| Formula | Space group | Functional | Result |
|---|---|---|---|
| Au8La | I4/mmm | ML-DFT-r2SCAN | least unscreened plasma energy over polarisations 4.48 eV |
| Ga2Pd | Fddd | ML-DFT-r2SCAN | reflectance (450 nm) 59.8 % |